Estimates, from a fitted model

Columns: ML-estimated Debye temperature [K]; ML-estimated ΔH_f [eV/at.]; ML-estimated incompressibility [GPa]; ML-estimated heat conductivity [W/(m K)]
NaCo2As2: 254 -0.36 50 13.0
Tm0.7Y0.3Pd: 223 -0.92 99 37.1
Ta7Co3B8: 564 -0.73 298 25.3
cubic Nb0.76Lu0.24 (Im-3m): 198 -0.02 129 19.5
ScVSb: 314 -0.70 86 6.4
V2GaC: 592 -0.49 191 31.2
Mo2.63Re2.37Si3: 373 -0.36 269 11.5
Cr2Rh15Se15: 272 -0.39 125 2.30